Estimates, from a fitted model

Columns: ML-estimated Debye temperature θ_D [kelvin]; ML-estimated bulk modulus K [GPa]; ML-estimated atomic volume [Å³]
Cu₅Si₈ 450 110 15.0
Mo2Co 440 270 13.9
Co₃Sb₇ 330 110 21
PdSe₆As₂ 180 25 24
K₀.₉₅Ni₁.₈₆Se₁.₉₅S₀.₀₅ 210 38 20
BaInC 210 47 27
Te₂Pt₀.₁Rh₀.₉ 230 90 23
HgCo₃N 330 180 11.6
NGa₃Ni₃ 370 160 12.2
Na₄CoRhS₅ 280 40 20
Br₆Cl₅K₅NdTl 150 15 34
LaGdTiVPt 210 75 22
Fe₁.₈₃V₀.₈₂₈Nb₀.₀₉₂Al₁.₂₅ 560 180 12.5
KLuSe2O8 290 44 14.7
SrSi₃Ag 390 76 19.9
Ca₃Ta₂Zn₀.₇₃Cd₀.₂₇O₉ 430 150 12.3
tetragonal Lu₂₆In₉Os₈ [P4/mbm] 210 90 24
NiH6C6O4 350 18 10.0
LuFePO 350 130 14.2
cubic Sb₀.₁K₀.₉ [Im3̄m] 100 4.6 65
tetragonal KBaP [P4/nmm] 200 26 34
cubic V₁.₂₃Fe₀.₇₇ [Pm3̄m] 500 200 12.5
LaPt₀.₆₇Ga₁.₃₃ 220 90 22
KSnP 260 33 29
TaCoGe 410 210 14.2
MnRh₃Ge₂ 320 180 14.2
Y₅Au₃ 170 74 25
K₀.₀₅Na₀.₉₅Si 310 23 25
tetragonal LaSi₁.₁Pt₀.₉ [I4₁md] 250 130 22
tetragonal KFe₂Bi₂ [I4/mmm] 160 34 26
monoclinic CuHgAlSe₃ [P2₁/c] 200 59 23
Cr₃C₄Rh₆Mo₆ 400 280 12.4